Within ML-r2SCAN meta-GGA, In3MgAg2 in I-42m is found to have an interband contribution to ε$_{2}$ at 5 eV of 1.90. Within ML-r2SCAN meta-GGA, Co$_{3}$HfIn$_{8}$Ni in R3, no. 146 is found to have an interband contribution to ε$_{2}$ at 5 eV of 8.13. MgRh$_{2}$SbSr$_{4}$Tl in P1, no. 1 was studied in ML-r2SCAN meta-GGA, where its interband contribution to ε$_{2}$ at 5 eV equals 4.26. Within ML-r2SCAN meta-GGA, CoLaSi$_{3}$ in Cmmm, no. 65 is found to have an interband contribution to ε$_{2}$ at 5 eV of 11.9. Within ML-r2SCAN meta-GGA, MgZn$_{2}$Zr$_{2}$ in P4/mbm, no. 127 is found to have an interband contribution to ε$_{2}$ at 5 eV of 8.05. Within ML-r2SCAN meta-GGA, Pd$_{8}$Sb$_{2}$Se in C2/m, no. 12 is found to have an interband contribution to ε$_{2}$ at 5 eV of 6.54. Within ML-r²SCAN+rVV10, Ba$_{8}$Ga$_{2}$Pt in C2/m, no. 12 is found to have an interband contribution to ε$_{2}$ at 5 eV of 3.10. Within ML-r2SCAN meta-GGA, GaRu$_{4}$Sc$_{5}$ in P4/mmm, no. 123 is found to have an interband contribution to ε$_{2}$ at 5 eV of 12.1. Cu$_{2}$GeRa$_{2}$Sn in P2, no. 3 was studied in ML-r2SCAN meta-GGA, where its interband contribution to ε$_{2}$ at 5 eV equals 5.67. Within ML-r2SCAN meta-GGA, GaN$_{2}$Rh$_{5}$Zr$_{2}$ in P4/mbm, no. 127 is found to have an interband contribution to ε$_{2}$ at 5 eV of 11.0. Within ML-r2SCAN meta-GGA, Ca$_{3}$Cu$_{25}$Pd$_{10}$Y$_{2}$ in P$\bar{6}$m2, no. 187 is found to have an interband contribution to ε$_{2}$ at 5 eV of 5.04. Ca2Au5Ga2 in P4/mmm was studied in ML-r2SCAN meta-GGA, where its interband contribution to ε$_{2}$ at 5 eV equals 5.05. AlBa$_{3}$Sn$_{4}$ in P6$_{3}$/mmc, no. 194 was studied in ML-r²SCAN+rVV10, where its interband contribution to ε$_{2}$ at 5 eV equals 5.81. Ir$_{5}$Ni$_{4}$ in Immm, no. 71 was studied in ML-r2SCAN meta-GGA, where its interband contribution to ε$_{2}$ at 5 eV equals 5.64. Ga$_{8}$In$_{6}$Sn in R$\bar{3}$, no. 148 was studied in ML-r2SCAN meta-GGA, where its interband contribution to ε$_{2}$ at 5 eV equals 1.81. Within ML-r2SCAN meta-GGA, Ca$_{2}$GeMgN in P4/mmm, no. 123 is found to have an interband contribution to ε$_{2}$ at 5 eV of 5.71.